1. Ca3CdO4 in Cm, (10-1) surface: ML-r²SCAN surface energy 0.9 J/m2
2. YRu2Ge3 (yttrium ruthenium germanide) in Cmcm, (131) facet: ML-r²SCAN surface energy 1.3 J/m2
3. AgMg2AlS4 (silver magnesium aluminum sulfide) in Pmn21, (010) facet: ML-r²SCAN surface energy 0.5 J/m2
4. CaCoGa3 intermetallic in Pnma, (101) facet: ML-r²SCAN surface energy 1.0 J/m2
5. Y5Sc10Co2Ir12Rh in R-3m, (01-12) surface: ML-GGA-PBEsol surface energy 2.0 J/m2
6. Nb2Be intermetallic in I4/mcm, (001) facet: ML-r²SCAN surface energy 2.6 J/m2
7. V3WMo3 intermetallic in P21/m, (10-1) facet: ML-r²SCAN+rVV10 surface energy 3.5 J/m2
8. TlLa2NiO6 (thallium lanthanum nickel oxide) in P21/c, (100) facet: ML-r²SCAN+U surface energy 1.1 J/m2
9. CaCu2Zn3 in Immm, (112) surface: ML-r²SCAN surface energy 1.1 J/m2
10. Sc3SnB (scandium tin boride) in Pm-3m, (110) facet: ML-r²SCAN surface energy 1.7 J/m2
11. Sc20Se19 (scandium selenide) in I4/m, (130) facet: ML-r²SCAN surface energy 0.5 J/m2
12. CoRh3Al10 in P63/mmc, (10-10) surface: ML-r²SCAN surface energy 1.6 J/m2